Formula  Symmetry  Theory  Conduction-band polaron mass [m_0]
orthorhombic Cs2Al2Si3O10  Fdd2  ML-r²SCAN  1.08
tetragonal Ba3Sc2Te6  I4/mmm  ML-r²SCAN  1.29
Zn2Ge2BAs3P2  P-1  ML-r2SCAN+rVV10 and r2SCAN  0.283
LaAgTeSe  P21/c  ML-r2SCAN+rVV10 and r2SCAN  0.49
monoclinic Ho2CdO4  C2/m  ML-r²SCAN  0.72
Cd2GeSiP4  I-4  ML-r²SCAN  0.324
GeS  P212121  ML-r²SCAN  0.50
orthorhombic BaBe7In8Ag8Se24  P212121  ML-r2SCAN+rVV10 and r2SCAN  0.188
cubic CoSbSe  P213  ML-r²SCAN  2.40
rhombohedral ordered ZnTe0.25Se0.75  R3m  ML-r2SCAN+rVV10 and r2SCAN  0.139
monoclinic barium gallate  P21  ML-r²SCAN  0.60
orthorhombic SrLu2S4  Pnma  ML-r²SCAN  0.69
PbMn2Y6O12  P-6  ML-r²SCAN  3.21
orthorhombic Cu2CdTiS4  Pmn21  ML-r²SCAN  1.63
orthorhombic tetralithium orthosilicate  Cmcm  ML-r²SCAN  0.92
triclinic Mg2Zn3Cd2N4O16  P-1  ML-r²SCAN  6.5